Surrogate-model predictions for real and hypothetical materials

Compound	Theory	Result
OsSi (100) (P213)/BaTiO3 (11-20) (R3m) heterointerface, lattice match 2	ML-r2SCAN+rVV10 with HSE06 band edges	VBO (OsSi relative to BaTiO3) 3.2 eV
P-3m1 MgBr2(0001) on P63mc BeO(0001)A	ML-r2SCAN+rVV10 with HSE06 band edges	VBO (MgBr2 relative to BeO) 0.0 eV
BaS (100) (Fm-3m)/GaS (0001) (P63/mmc) heterointerface	ML-r2SCAN+rVV10 with HSE06 band edges	VBO (BaS relative to GaS) 1.0 eV
P-4m2 InGaAs2(001) [zincblende (100)] on F-43m GaAs(110)	ML-r2SCAN+rVV10 with HSE06 band edges	VBO (InGaAs2 relative to GaAs) 0.1 eV